Estimates, from a fitted model

Columns: ML-estimated static dielectric constant; ML-estimated bulk modulus K [GPa]; ML-estimated highest phonon frequency [cm⁻¹]; ML-estimated θ_D [kelvins]
BaTi₂PbO₆: 327, 101, 741, 370
monoclinic cupric iodide (C2/m, No. 12): 8.4, 17.3, 191, 130
Mn2Mg0.9Zn0.1SO6: 8.6, 83, 1145, 460
tetragonal Ti₀.₃₃Zr₀.₆₇PbO₃ (P4mm, No. 99): 200, 98, 761, 320
Ba₂YNb₀.₃V₀.₇Ce₀.₀₁₆O₆.₀₃₂: 25.5, 114, 848, 420
Ta₂ZnTeO₈: 25.2, 98, 923, 330
Ho0.3Er0.7CoO3: 16.6, 205, 696, 480
Ba₃CuO₉Sb₂: 16.0, 109, 751, 350